Estimated by a model fitted to DFT

SrTiO3 [I4/mcm], Te_O-V_O pair with charge +2, tetragonal by ML-r2SCAN -> migration barrier 1.53 eV
wurtzite AlN, Ni_i defect and one Si atom in place of a host Al atom on neighbouring sites by ML-estimated HSE06 (remark: shallow levels aren't counted) -> +2/+1 level relative to the VBM 1.82 eV
C [Fd-3m], Na interstitial beside Mg substituting for C by estimated HSE06 -> neutral-state association energy 5.96 eV
β-Ga2O3 [C2/m], nearest-neighbor pair of Mg replacing a Ga atom and substitutional Ca on the Ga sublattice by estimated HSE06 (remark: shallow levels aren't counted) -> transition level for -1/-2 relative to the VBM 1.47 eV
2H-WS2, complex of a single Li interstitial and one Re atom in place of a host W atom at nearest-neighbour separation by surrogate HSE06 -> binding energy of the complex formed via Re_W(-1) + Li_i(+1) → Re_W–Li_i(0) 0.48 eV
CuAu-I ordered InGaAs2 [P-4m2], oxygen on the arsenic site next to interstitial hydrogen, an ordered alloy by surrogate HSE06 (remark: shallow levels aren't counted) -> transition level above valence band (+2/0) 0.44 eV
rhombohedral LaAlO3, barium on the lanthanum site paired with tin substituting for lanthanum by estimated HSE06 (remark: shallow levels aren't counted) -> energy of the +1/0 transition above the valence band top 0.4 eV
bixbyite In2O3 [Ia-3], Ca on In's site next to Hf on In's site by ML-estimated HSE06 -> association energy for Ca_In(-1) + Hf_In(+1) → Ca_In–Hf_In(0) 0.54 eV
zinc-blende AlAs, first-neighbour pair formed by one P atom in place of a host Al atom and a vacancy on the Al sublattice by ML-HSE06 (remark: shallow levels aren't counted) -> transition level above valence band (-1/-2) 2.02 eV
α-quartz SiO2, first-neighbour pair formed by one Li atom in an interstitial position and substitutional Sb on the Si site by surrogate HSE06 -> binding energy (positive if they attract) (Sb_Si(+1) + Li_i(+1) → Sb_Si–Li_i(+2)) -1.1 eV
h-BN [P63/mmc], Si in place of one B atom beside a N_B substitution by surrogate HSE06 (remark: shallow levels aren't counted) -> transition level above valence band (+2/+1) 0.54 eV
4H-SiC, nearest-neighbour configuration of the Ti_C substitutional defect and an interstitial H atom by ML-estimated HSE06 -> charge-neutral pair binding energy 1.22 eV